Machine-learning estimates (not first-principles results).

Task: estimate the ML-r2SCAN+rVV10 result for K₁₄Sn₂Te₉ [C2].
Answer: conduction-band effective mass 1.73 m₀

Task: estimate the ML-r2SCAN+rVV10 result for monolayer SnO on CuZn(110).
Answer: unrelaxed work of adhesion 0.91 J/m²